Estimated by a model fitted to DFT

Calculations on Pm-3m ZrRu(110) on Fddd Ag2SO4(011) with estimated r2SCAN+rVV10 (remark: this method failed a lab check: work of separation) yield a work of separation of 2.33 J/m².
With estimated r2SCAN+rVV10, we obtain for I-42d copper aluminum disulfide (110) on P63/mmc molybdenum ditelluride (0001) a work of separation of 0.26 J/m².
Calculations on Cmcm Hf3AlN(001) on F-43m gallium nitride (111)B with estimated r2SCAN+rVV10 (remark: this method failed a lab check: work of separation) yield a work of separation of 4.02 J/m².
With estimated r2SCAN+rVV10, we obtain for the interface between palladium(111) and Zr-terminated orthorhombic perovskite-structured strontium zirconate (010) (remark: this method failed a lab check: a work of adhesion's change between two substrates) a work of separation of 1.44 J/m².
With estimated r2SCAN+rVV10, we obtain for Cmc21 tungsten diphosphide (010) on P63/mmc copper(II) sulfide (0001) a work of separation of 1.22 J/m².
Calculations on Pmmn Cu3Al(021) on Pnma palladium monogermanide (101) with estimated r2SCAN+rVV10 yield a work of separation of 2.71 J/m².
With estimated r2SCAN+rVV10, we obtain for I4/mmm Y2BiO2(103) on I4/mmm Sr4As2O(101) (remark: this method failed a lab check: work of separation) a work of separation of 0.77 J/m².
With estimated r2SCAN+rVV10, we obtain for Fm-3m scandium dodecaboride (100) on Pm-3m potassium auride oxide (100) (remark: this method failed a lab check: work of separation) a work of separation of 1.13 J/m².